The ML-estimated Debye temperature of Os₃In is 289 kelvin at ambient temperature. The ML-estimated Debye temperature of Ca₁.₉₅Sm₂.₀₅Bi₃ is 160 kelvin at ambient temperature. The ML-estimated Debye temperature of Au₀.₅₅Pd₀.₄₅Te₂ is 201 kelvin at ambient temperature. The ML-estimated Debye temperature of Pnma LiZn2InGe2 is 305 kelvin at ambient temperature.